# ML estimates for known or invented materials

Calculations on WTb2Na2SO10 [No. 19] with ML-HSE06 hybrid DFT (remark: 4f levels left out) yield a predicted least direct gap with spin-orbit coupling of 5.31 eV.

With ML-r2SCAN meta-GGA, we obtain for NaK2InF6 [Fm-3m] a predicted least direct gap with spin-orbit coupling of 6.46 eV.

Calculations on Sr3Te4O11 [P-1] with ML-HSE06 hybrid DFT yield a predicted least direct gap with spin-orbit coupling of 4.58 eV.

With ML-r2SCAN meta-GGA, we obtain for Mo2MgCaSr4O12 [No. 14] a predicted least direct gap with spin-orbit coupling of 2.66 eV.